Machine-learning estimates for possibly hypothetical materials.

With ML-r2SCAN meta-GGA, we obtain for tetragonal PbSnO4 (001) (I41/a) an ionization energy of 7.69 eV.
Calculations on orthorhombic NaCa2GaSe4 (010) (Pmn21) with ML-r2SCAN meta-GGA yield an ionization energy of 5.28 eV.
Calculations on orthorhombic LiNbN2 (102) (Pbca) with ML-r2SCAN meta-GGA yield an ionization energy of 4.49 eV.
With ML-r2SCAN meta-GGA, we obtain for the (-113) surface of Sr4SiN4 (P-1) an ionization energy of 1.94 eV.
Calculations on the (110) surface of ZnHg3S4 (P-43m) with ML-r2SCAN+rVV10 yield an ionization energy of 5.95 eV.
Calculations on cubic perovskite LiBaF3 (110) with ML-r2SCAN meta-GGA yield an ionization energy of 8.16 eV.
With ML-r2SCAN meta-GGA, we obtain for monoclinic Rb2Ho3Ga3Si2Te10 (021) (P21) (remark: 4f levels left out) an ionization energy of 4.40 eV.
With ML-r2SCAN meta-GGA, we obtain for cubic Cs8SnSb4 (210) (Fd-3m) an ionization energy of 2.06 eV.
With ML-r2SCAN+rVV10, we obtain for the (10-1) surface of C10H14O3Se (P-1) an ionization energy of 5.29 eV.
Calculations on hexagonal SrAl12S19 (10-10) (P63/mmc) with ML-r2SCAN+rVV10 yield an ionization energy of 5.72 eV.
Calculations on triclinic SbPO2F6 (100) (P-1) with ML-r2SCAN meta-GGA yield an ionization energy of 10.07 eV.
With ML-r2SCAN+rVV10, we obtain for rhombohedral Tl3ScS3 (0001) (R-3) an ionization energy of 4.26 eV.
With ML-r2SCAN meta-GGA, we obtain for tetragonal Na4Li2SnO5 (001) (P-4m2) an ionization energy of 3.60 eV.
Calculations on orthorhombic Be4GeN4 (010) (Pmm2) with ML-r2SCAN meta-GGA yield an ionization energy of 5.65 eV.
With ML-r2SCAN+rVV10, we obtain for triclinic Bi2Ni2O5 (010) (P-1) an ionization energy of 4.54 eV.
Calculations on orthorhombic Rb7Au5O2 (001) (Immm) with ML-r2SCAN meta-GGA yield an ionization energy of 2.55 eV.